# Properties predicted by machine learning for real and hypothetical materials

## LiRhWO6 in P4/m
ML-r2SCAN shifted to the HSE06 gap results
refractive index at 589 nm: 2.9

## Cs5BIn4Se12 in P42/m
ML-r2SCAN+rVV10 shifted to the HSE06 gap results
refractive index at 589 nm: 2.4

## Y4NiMo3O14 in P2/c
ML-r2SCAN+U shifted to the HSE06 gap results
refractive index at 589 nm: 2.4

## Tl2NiMn2O6 in R-3
ML-r2SCAN+U+rVV10 shifted to the HSE06 gap results
refractive index at 589 nm: 2.8

## Ag3Nb2AsS11 in I-42m
ML-r2SCAN+rVV10 shifted to the HSE06 gap results
refractive index at 589 nm: 3.0

## FrAl5Te8 in C2/m
ML-r2SCAN shifted to the HSE06 gap results
refractive index at 589 nm: 3.0

## Li2(SeH)Br in P1
ML-r2SCAN+rVV10 shifted to the HSE06 gap results
refractive index at 589 nm: 1.8

## CsFeS2 in Immm
ML-r2SCAN+rVV10 shifted to the HSE06 gap results
refractive index at 589 nm: 2.4

## Sr2InGaS5 in Cmc21
ML-r2SCAN+rVV10 shifted to the HSE06 gap results
refractive index at 589 nm: 2.5

## LuTiMoO6 in P42nm
ML-r2SCAN+U shifted to the HSE06 gap results
refractive index at 589 nm: 2.6

## ZnScGaTiO6 in P-1
ML-r2SCAN+rVV10 shifted to the HSE06 gap results
refractive index at 589 nm: 2.1

## Rb2SiTeO6 in R3
ML-r2SCAN shifted to the HSE06 gap results
refractive index at 589 nm: 1.7